Within ML-r2SCAN + SOC, orthorhombic Cs2Rb3TlF6 [P2_12_12_1] is found to have a spin-splitting energy ΔE (VB) of 0.7 meV.